Estimates, from a fitted model

Columns: ML-estimated average atomic volume [Å³]; ML-estimated thermal conductivity [W/(m K)]; ML-estimated formation enthalpy [eV/atom]; ML-estimated Debye temperature Θ_D [K]
DySc3Bi4O12, 14.1, 1.22, -2.54, 340
Li3Ag4Hg5B9S22, 19.7, 0.72, -0.46, 210
Pr₂GaH₁₀C₄B₁₃O₂₉, 10.7, 2.50, -2.15, 440
LiBa4(CN2)3, 18.2, 1.76, -0.86, 250
Ho₄Sb₆H₃C₃O₁₈, 13.9, 1.24, -1.99, 290
monoclinic HoSr₂B₂ClO₆ (P2₁/m), 14.5, 2.26, -3.24, 380
KBa2H3S2O10, 13.3, 1.15, -2.11, 300
tetragonal K₂Pb₀.₉₅Hg₀.₀₅Cl₆ (P4/mnc), 29, 0.72, -1.49, 150
F8PdC6Br2O4Cl4, 17.9, 1.22, -1.13, 160
BaAl₈Sr₂C₁₅, 13.0, 6.1, -0.16, 550
cubic Cs₂MgFeC₆As₆ (Fm-3m), 24, 1.93, 0.22, 210
Nb0.8Ta0.2Si2, 14.5, 22.0, -0.53, 650
FePH₂PbO₅, 11.6, 1.44, -1.66, 330
CaGeAs₂O₈, 12.3, 4.18, -1.98, 460
Fe₄Na₆K₂Se₃O₁₈, 13.8, 2.13, -1.64, 380
Ta₄CsNa₃H₈S₁₆, 22, 0.94, -0.80, 180